Calculated results with some random noise added

Task: estimate the approximate HSE06 result for a Si_In substitution beside substitutional Mg on the In sublattice in bixbyite In2O3 in Ia-3.
Answer: energy lowering upon pairing, Mg_In(0) + Si_In(+1) → Mg_In–Si_In(+1) 0.85 eV

Q: What does approximate HSE06 give for O substituting for F paired with interstitial H at nearest-neighbour distance in cubic CaF2?
A: The energy released by the reaction O_F(-1) + H_i(+1) → O_F–H_i(0) is 3.1 eV.

Task: estimate the approximate HSE06 result for P substituting for Si next to a vacancy left by a missing Si atom in HfSiO4 in I41/amd (remark: P_Si–v_Si can rearrange into a lower defect; v_Si(0) can rearrange into a lower defect; v_Si can rearrange into a lower defect).
Answer: binding energy with pair and constituents neutral 5.16 eV

Q: What does approximate HSE06 give for the first-neighbour pair formed by the S_As substitutional defect and a single B atom replacing Ga in zinc-blende GaAs?
A: The pair binding energy (B_Ga(0) + S_As(+1) → B_Ga–S_As(+1)) is -0.56 eV.